Within ML-DFT-r2SCAN, MgBTlO4 in Imma is found to have a m$_{h}$ of 2.10 m_0.

C$_{16}$H$_{22}$Br$_{2}$N$_{2}$O$_{6}$PdS$_{2}$ in P-1 was studied in ML-r2SCAN+rVV10, where its m$_{h}$ equals 12.3 m_0.

Within ML-DFT-r2SCAN, CaO$_{8}$SiV$_{2}$ in C2/m is found to have a m$_{h}$ of 2.13 m_0.

Within ML-r2SCAN+rVV10, Hg3H3PbSBr9 in I4/mmm is found to have a m$_{h}$ of 2.16 m_0.

AlRbS$_{10}$Si$_{4}$ in C2/m was studied in ML-r2SCAN+rVV10, averaged at 300 K, where its avg. m$_{h}$* equals 3.7 m_0.

Within ML-r2SCAN+rVV10, C$_{6}$H$_{7}$ClN$_{2}$O$_{3}$ in P2$_{1}$/c is found to have a m$_{h}$ of 7.4 m_0.

Within ML-DFT-r2SCAN, O$_{13}$Ta$_{2}$Te$_{4}$ in P-1 is found to have a m$_{h}$ of 3.7 m_0.

C$_{9}$H$_{9}$Br$_{2}$ZnN$_{2}$ in C2/m was studied in ML-r2SCAN+rVV10, where its m$_{h}$ equals 5.0 m_0.